# Learned estimates of DFT results for possibly hypothetical materials

Compound, Symmetry, Method, Remark, Result
Ge₁₁In₂₂S₁₃Se₅₄ glass, -, ML-r2SCAN+rVV10, a learned potential made the glass, mass density 4.7 g/cm^3
barium molybdate, No. 33, ML-r2SCAN+U, -, static dielectric constant 10